Rough figures, taken from calculations and perturbed at random.

The value we adopt for the approximate HSE06 + spin-orbit coupling hole barrier from the first layer into the second of the MgS0.125Se0.5625Te0.3125/Zn0.125Cd0.875S0.625Se0.375 heterojunction, (110) orientation, at the in-plane lattice constant of CdS0.5625Se0.4375 is about -0.01 eV.
The binding energy (positive if they attract) (Fermi level at the valence band's top) that approximate HSE assigns to the beryllium-carbon pair (BeB–CB) in h-BN (#194) is 0.79 eV.
Question: For the Si0.5Ge0.5/Ge(001) heterojunction with an interfacial Ge or Si atom replaced by Pb (0.78×10¹⁴ per cm²) (remark: the alloy is an ordered stand-in), what is the shift of the band offsets (Si0.5Ge0.5 less Ge) in approximate r²SCAN? Answer: about 0.00 eV.
The segregation energy (from the interior of Al0.25Ga0.75N) obtained with approximate r²SCAN for the Al0.25Ga0.75N/GaN(0001) heterojunction with an interfacial Cl interstitial (2.85×10¹⁴ per cm²) (remark: a nearly equal site gives another shift) is -0.13 eV.
In the case of Al substituting for Si on the film side of the interface between Si and amorphous Ti0.50Si0.50 (sample 2, site 5, coordinated by 6 Ti and 3 Si), the segregation energy from the bulk from approximate r²SCAN (VASP, unrelaxed, k points: 4) is -0.5 eV.
Note that the approximate HSE migration barrier (within the (0 0 1) plane) for W_i diffusion in ordered zincblende GaInAs2 (#115, doubly positive, unpaired electrons: 2) (remark: The search reached its limit of time before it had tried every likely hop, so a lower path is likelier than usual; If the spin changes on the way, to 4 unpaired electrons, the barrier in HSE06 could be as low as 0.90 eV) is about 0.8 eV.
According to approximate r²SCAN+rVV10, the work of separation for the ThOTe(001) [P4/nmm]/AgCoO2(10-10) [P6_3/mmc] interface equals about 0.42 J/m².
The approximate r²SCAN value of the solute-vacancy binding energy (positive if they attract) for Va_Pt-mediated Zn_Pt diffusion in Pt is 0.0 eV.
[approximate r²SCAN+rVV10 with HSE06 band edges] The valence offset (film less substrate) for MgH2(100) [P4_2/mnm] covered by HfO2(111) [Fm-3m] is -1.20 eV.
